| compound | space group | system | functional | remark | (+/0) charge transition level above the VBM [eV] |
|---|---|---|---|---|---|
| Sc2O3 | R-3c | substitutional Ca on the Sc site (Ca_Sc) | ML-r2SCAN with HSE06 band edges | further charges may be stable | 0.47 |
| BaSc2Te4 | Pnma | substitutional Zr on the Sc site (Zr_Sc) | ML-DFT-HSE06 | further charges may be stable | 0.89 |
| cubic AlN | F-43m | substitutional C on the N site (C_N) | ML-DD-RSH-CAM | further charges may be stable | 1.51 |
| CoGeSe | Pbca | As on Se's site | ML-r2SCAN with HSE06 band edges | further charges may be stable | 0.13 |
| ScAl3C3 | P63/mmc | interstitial H atom (H_i) | ML-DFT-HSE06 | further charges may be stable | 0.73 |
| Ag2Al2SeS3 | C2 | La on Ag's site | ML-DFT-HSE06 | further charges may be stable | 2.46 |
| CaGa2O4 | Pna21 | native Ca interstitial (Ca_i) | ML-r2SCAN with HSE06 band edges | further charges may be stable | 4.88 |
| NbI2Br2 | Immm | vacant Br site (Va_Br) | ML-r2SCAN+rVV10 with HSE06 band edges | further charges may be stable | 1.10 |